Estimates, from a fitted model

For each compound: ML-estimated elastic constant C33 [GPa]; ML-estimated Debye temperature Θ_D [K]; ML-estimated room-temperature thermal conductivity [W/(m K)]
Nb3MnIF16, 39.0 208 1.05
AsRe3, 505 340 15.4
BaY0.8Gd0.2Mn2O5, 173 415 2.70
P6_3mc GaAs0.99O0.01, 149 331 15.5
Tm3Mn3Ga2Ge, 136 300 2.34
CrAsO4, 191 542 8.7
Sr3CdGePt2Se10, 70 202 0.59
P6_3mc In0.4Al0.6N, 312 598 23.3
LuNi2Co2C, 286 318 10.3
Ni3FeP3Ru3Pd7, 293 282 7.5
GaP2, 134 412 7.5
LuTc, 191 225 28.9
Pr3Ni2, 72 155 3.26
Rb12SmCl9O3, 38.5 170 0.75
Cl33Cr2Hf2Rb3Te4, 26.2 157 0.54
Hf0.9Ce0.1O2, 284 445 4.86